# Predictions of a model fitted to DFT for materials that may not exist

compound, symmetry, system, theory, remark, result
bilayer SiBi2Ge4, -, -, ML-r2SCAN+rVV10, this method failed a lab check, work of adhesion 0.35 J/m²
Er2Ir2In, P4/mbm, -, ML-r²SCAN, 4f levels left out, estimated bandgap 0.0 eV
R-3 BaSnF6(11-20) on Cmcm Al2TiO5(011), -, -, ML-r2SCAN+rVV10 with HSE06 band edges, -, ΔE_v (BaSnF6 relative to Al2TiO5) -3.3 eV
amorphous Si75Y18Sr7 oxide, -, -, an ML model of a learned potential, -, mass per unit volume 2.9 g/cm³
SrMg7Si8O24, P1, -, ML-HSE06, -, estimated bandgap 6.6 eV
ML α-In2Se3 (tetrahedral indium down) contacted by aluminum(110), -, -, ML-r2SCAN+rVV10, -, W_ad (unrelaxed) 0.7 J/m²
amorphous Ag14Se86, -, -, ML-r2SCAN+rVV10, a learned potential made the glass, density (d) 5.1 g/cm³
LuSbO4, I41/amd, -, ML-r²SCAN, -, r2SCAN high-frequency relative permittivity 3.8
Zr9Ta7N24 (111) surface, Pbcn, -, ML-r²SCAN, -, surface formation energy 1.6 J/m²
HfNiCuAl (511) surface, F-43m, -, ML-r²SCAN, -, surface formation energy 2.2 J/m²
Tl4AlF7, C2/m, Pd on F's site, "an ML model of the study of a defect (r2SCAN+rVV10, against HSE06's band edges)", further charges may be stable, defect formation energy at mid-gap under the most favorable growth conditions 1.9 eV
orthorhombic perovskite GdGaO3, -, -, ML-HSE06, -, high-frequency relative permittivity 4.2
junction between KNbxSb1−xO3 (x = 0.75) and potassium tantalate (substrate: LaGaO3(001)), -, -, an ML model of a dielectric-dependent hybrid + SOC, this method failed a lab check, ΔE_c (KTaO3 relative to KNb0.75Sb0.25O3) 0.6 eV
Ac3Ga2Te6S, P21, -, ML-r²SCAN, -, G 20 GPa
IrY4Zn5, P4/mmm, -, ML-r²SCAN, -, E_f -0.5 eV/atom
Ta4HgTe2, I4/mmm, -, ML-r2SCAN+rVV10, -, direction-averaged coefficient of linear thermal expansion (CLTE) at 300 K 11 ×10⁻⁶ K⁻¹
La4CuIn12, Im-3m, "interchange of one In atom and one La atom, charge: 0", ML-r²SCAN, -, site-exchange energy for two neighboring atoms 2.0 eV
YNiSi3, Cmmm, -, ML-r²SCAN, -, direction-averaged coefficient of linear thermal expansion (CLTE) at 300 K 9 ×10⁻⁶ K⁻¹
Ca3NbAl3SiGeO14, C2/m, (201) surface, ML-r²SCAN, -, surface formation energy 1.2 J/m²
ML antimony telluride contacted by ruthenium(0001), -, -, ML-r2SCAN+rVV10, -, W_ad (unrelaxed) 2.0 J/m²
Sr2NiPt3Sb4, P-4m2, -, ML-r²SCAN, -, G 25 GPa
BaW10In2, Fmmm, -, ML-r²SCAN, -, E_f 0.1 eV/atom
TlGeF3, R3m, -, ML-GW (G0W0@r2SCAN), -, estimated bandgap 5.6 eV
Ni7Se2 (012) surface, P21/c, -, ML-r²SCAN, -, vacuum work function 4.6 eV
amorphous (SiO2)0.765(La2O3)0.235, -, -, ML-HSE06, a learned potential made the glass, estimated bandgap with tail states 5.8 eV
LiBeN, Cmce, -, ML-r²SCAN, -, bulk elastic modulus 109 GPa
ML tungsten diselenide contacted by PtTe, -, -, ML-r2SCAN+rVV10, -, W_ad (unrelaxed) 0.3 J/m²
junction between In0.0625Al0.75Ga0.1875As and Si1−xGex (x = 0.28125) (substrate: Si0.75Ge0.25(001)), -, -, ML-HSE06 + SOC, this method failed a lab check, ΔE_c (Si0.71875Ge0.28125 relative to In0.0625Al0.75Ga0.1875As) -0.2 eV
junction between lead zirconate and KxNa1−xNbO3 (x = 0.5) (substrate: PbHfO3(001)), -, -, an ML model of a dielectric-dependent hybrid + SOC, this method failed a lab check, ΔE_v (PbZrO3 relative to K0.5Na0.5NbO3) 0.5 eV
SrGeSeO6, P-31c, 300 K, ML-r²SCAN, -, κ_L (isotopically pure) 11 W/(m·K)
HfSnO4, Cmmm, Al substituting for Sn, ML-r2SCAN with HSE06 band edges, further charges may be stable, E(0/-1) - E_VBM 1.0 eV
BaSrNiBiO6, Pm, -, ML-PBEsol, -, electrical resistivity at 300 K 64 μΩ-cm